Machine-learning estimates, not calculations

R-3m NaErS2(10-14) on Pca21 CoAsS(010) / ML-predicted r2SCAN+rVV10 / work of separation (WoS) 0.8 J/m²
film of tetragonal Si3Ge(210) [diamond structure (310)] on orthorhombic InVO4(001) / ML-predicted r2SCAN+rVV10 / work of separation (WoS) 2.4 J/m²
Im-3m W(110) on Pnma ZrGe(010) / ML-predicted r2SCAN+rVV10 / work of separation (WoS) 3.9 J/m²
V(110) bonded to Ta-terminated TaN(0001) (ε-TaN structure) / ML-predicted r2SCAN+rVV10 (remark: this method has passed no lab check, and failed one on pairs that react) / interfacial cleavage energy 5.5 J/m²
film of hexagonal V2GaC(0001) on hexagonal Ti(10-11) / ML-predicted r2SCAN+rVV10 / work of separation (WoS) 4.9 J/m²
film of cubic DyH2(110) on orthorhombic ZrGe2(021) / ML-predicted r2SCAN+rVV10 / work of separation (WoS) 1.5 J/m²
film of tetragonal WB(112) on tetragonal Zr2Ni(101) / ML-predicted r2SCAN+rVV10 / work of separation (WoS) 4.3 J/m²
film of cubic Ca(110) on cubic YP(100) / ML-predicted r2SCAN+rVV10 / work of separation (WoS) 1 J/m²
film of cubic SrPd2(100) on cubic LaRu2(110) / ML-predicted r2SCAN+rVV10 / work of separation (WoS) 2.7 J/m²
Cr(110) on YB6(111) (calcium hexaboride structure) / ML-predicted r2SCAN+rVV10 (remark: this method has passed no lab check, and failed one on pairs that react) / interfacial cleavage energy 3.4 J/m²
film of hexagonal Mg(0001) on tetragonal CoPt(101) / ML-predicted r2SCAN+rVV10 / work of separation (WoS) 3 J/m²
AgMg(110) bonded to C(001) (diamond structure) / ML-predicted r2SCAN+rVV10 (remark: this method failed its lab check) / interfacial cleavage energy 2 J/m²